Estimates for ideal, clean interfaces

surrogate r2SCAN+rVV10 run on C2/m AlNbO4(001) on I4/mmm Sr2TiO4(001) finished: ideal work of separation = 0.99 J/m2
surrogate r2SCAN+rVV10 run on CuSe₂ (101) [Pnnm]/Hf (0001) [P6₃/mmc] stack finished: ideal work of separation = 4.18 J/m2
surrogate r2SCAN+rVV10 run on As₂Te₃ (001) [C2/m]/SrCaSi (001) [Pnma] stack finished: ideal work of separation = 1.44 J/m2
surrogate r2SCAN+rVV10 run on PtSb (101̄0) [P6₃/mmc]/Cr₃C₂ (001) [Pnma] stack finished: ideal work of separation = 2.46 J/m2
surrogate r2SCAN+rVV10 run on Pm-3m SrTl(110) on P63/mmc Cr2AlC(10-10) finished: ideal work of separation = 1.48 J/m2
surrogate r2SCAN+rVV10 run on Y₃Ge₅ (010) [Fdd2]/ScGe (111) [Cmcm] stack finished: ideal work of separation = 1.53 J/m2
surrogate r2SCAN+rVV10 run on Pm-3m SmRh(100) on Pm-3n V3Ge(110) finished: ideal work of separation = 5.06 J/m2
surrogate r2SCAN+rVV10 run on Fddd TiSi2(111) on Pm-3m MgPd(100) finished: ideal work of separation = 3.36 J/m2